Rough figures, taken from calculations and perturbed at random

## baddeleyite (ZrO2), single Y atom replacing Zr paired with the Mg_Zr substitutional defect at nearest-neighbour distance
approximate HSE06 results
remark: the host may rearrange around Mg_Zr–Y_Zr(+1)
+1/0 charge-state transition energy above the VBM: 0.63 eV

## β-Ga2O3, complex of one In atom in place of a host Ga atom and an interstitial O atom at nearest-neighbour separation
approximate HSE06 results
remark: the host may rearrange around In_Ga–O_i(+2)
transition level above valence band (+2/+1): 0.63 eV

## β-Si3N4, one Mg atom in place of a host Si atom and Mg at a site normally held by Si side by side
approximate HSE06 results
remark: the host may rearrange around Mg_Si–Mg_Si(-1)
transition level above valence band (-1/-2): 1.95 eV

## 4H-SiC, first-neighbour pair formed by C occupying one Si site and a vacancy left by a missing Si atom
approximate HSE06 results
remark: C_Si–v_Si can rearrange into a lower defect
transition level above valence band (0/-1): 1.5 eV

## wurtzite ZnO, Cl_O-Cu_Zn pair
approximate HSE06 results
thermodynamic charge transition level (+1/0) from the valence band: 2.37 eV

## cubic In2O3, complex of interstitial fluorine and a F_i interstitial
approximate HSE06 results
remark: F_i–F_i can rearrange into a lower defect
transition level above valence band (-1/-2): 1.3 eV

## wurtzite GaN, H atom at an interstitial site beside a H atom at an interstitial site
approximate HSE06 results
location of ε(+2/0) above the valence band edge: 1.88 eV

## HfZrO4 (space group Pc), Y substituting for Hf and a single Al atom replacing Zr side by side, an ordered alloy
approximate HSE06 results
remark: the host may rearrange around Al_Zr–Y_Hf(+1)
position of the +1/0 level above the VBM: 0.15 eV

## α-Al2O3, Ti replacing an Al atom beside substitutional F on the O sublattice
approximate HSE06 results
ε(+1/0) referenced to the valence band edge: 6.08 eV

## InGaZnO4 (space group P2/m), empty Zn lattice site paired with an interstitial H atom at nearest-neighbour distance, an ordered alloy
approximate HSE06 results
remark: the host may rearrange around v_Zn–H_i(+2); a lower state of v_Zn–H_i(+2) may be missing; the host may rearrange around v_Zn–H_i(+1)
E(+2/+1) − E_VBM: -0.16 eV

## polar orthorhombic HfO2, Y_Hf substitutional defect in the first coordination shell of Zr occupying one Hf site
approximate HSE06 results
+1/0 thermodynamic level (from VBM): 0.83 eV

## diamond cubic Si (space group Fd-3m), one Si atom in an interstitial position in the first coordination shell of a single As atom replacing Si
approximate HSE06 results
remark: As_Si–Si_i(0) has rearranged away from the named sites
ε(+1/0) above the valence band maximum: 0.24 eV

## 2H-WS2 (space group P63/mmc), V_W vacancy
approximate HSE06 results
(-1/-2) level measured from the valence band maximum: 0.82 eV

## alpha-quartz SiO2 (space group P3221), complex of substitutional Zr on the Si site and S on the O sublattice at nearest-neighbour separation
approximate HSE06 results
remark: the host may rearrange around S_O–Zr_Si(+2)
transition level for +2/+1 relative to the VBM: 1.6 eV

## bixbyite Sc2O3, nitrogen replacing an oxygen atom
approximate HSE06 results
ε(+2/0) above the valence band maximum: 2.1 eV

## wurtzite BeO, complex of substitutional Li on the Be sublattice and the Be vacancy
approximate HSE06 results
remark: Li_Be–v_Be can rearrange into a lower defect
transition level above valence band (0/-1): 1.77 eV